Estimates for ideal, clean interfaces

With ML-r2SCAN+rVV10, we obtain for the fcc Co(110)/orthorhombic Si2N2O(110) interface (remark: this method failed a lab check: work of separation) a work of interfacial separation of 1.99 J m⁻².
With ML-r2SCAN+rVV10, we obtain for P63/mmc Pt2B(0001) on Fd-3m Ge(100) (remark: this method failed a lab check: work of separation) a work of interfacial separation of 2.73 J m⁻².
Calculations on the B2 TiTc(110)/tetragonal AlInAs2(100) [zincblende (110)] interface with ML-r2SCAN+rVV10 (remark: this method failed a lab check: work of separation) yield a work of interfacial separation of 2.56 J m⁻².
Calculations on Fm-3m LuS(100) on F-43m AlP(110) with ML-r2SCAN+rVV10 (remark: this method failed a lab check: work of separation) yield a work of interfacial separation of 1.14 J m⁻².
With ML-r2SCAN+rVV10, we obtain for the hexagonal Ti(10-10)/orthorhombic Cr3C2(001) interface a work of interfacial separation of 4.9 J m⁻².
Calculations on the monoclinic HfZrO4(102) [ferroelectric hafnia (210)]/rhombohedral CaSnF6(01-12) interface with ML-r2SCAN+rVV10 yield a work of interfacial separation of 0.98 J m⁻².
Calculations on the hexagonal Ta5N6(10-10)/C15 YRh2(100) interface with ML-r2SCAN+rVV10 yield a work of interfacial separation of 3.98 J m⁻².
With ML-r2SCAN+rVV10, we obtain for the hexagonal Ti(0001)/SiC(111)B [F-43m] interface (remark: this method failed a lab check: work of separation) a work of interfacial separation of 6.37 J m⁻².
Calculations on the cubic YbHg(111)/hexagonal AlN(10-10) interface with ML-r2SCAN+rVV10 (remark: this method failed a lab check: work of separation) yield a work of interfacial separation of 1.88 J m⁻².
Calculations on the fcc Pt(110)/delafossite PtCoO2(0001) interface with ML-r2SCAN+rVV10 yield a work of interfacial separation of 4.85 J m⁻².
Calculations on I-42d CaGeN2(110) on Fd-3m C(110) with ML-r2SCAN+rVV10 yield a work of interfacial separation of 2.39 J m⁻².
Calculations on the orthorhombic Pd2B(010)/rhombohedral La4Ti3O12(01-12) interface with ML-r2SCAN+rVV10 (remark: this method failed a lab check: work of separation) yield a work of interfacial separation of 1.32 J m⁻².